Properties predicted by machine learning for real and hypothetical materials.

With ML-r2SCANh, we obtain for BrO5PbScTe (P-1, No. 2) an ion-clamped dielectric constant of 4.29.